Rough figures, taken from calculations and perturbed at random

{"compound": "m-HfO2", "system": "nearest-neighbour pair of S occupying one O site and the Cu interstitial", "method": "approximate HSE06", "remark": "a level of S_O–Cu_i may be missing", "charge-conserving binding energy for S_O(+2) + Cu_i(+2) → S_O–Cu_i(+4) [eV]": -0.46}
{"compound": "α-quartz SiO2", "system": "As_Si-Ge_Si pair", "method": "approximate HSE06", "binding energy (positive if they attract) (Fermi level at the valence band's top) [eV]": 0.15}
{"compound": "wurtzite GaN", "system": "Cd_Ga-S_N complex", "method": "approximate HSE06", "binding energy at E_F = the valence band's top [eV]": -0.27}
{"compound": "β-Ga2O3", "system": "Sn substituting for Ga directly beside Si substituting for Ga", "method": "approximate HSE06", "reaction energy gain for Si_Ga(+1) + Sn_Ga(+1) → Si_Ga–Sn_Ga(+2) [eV]": -0.29}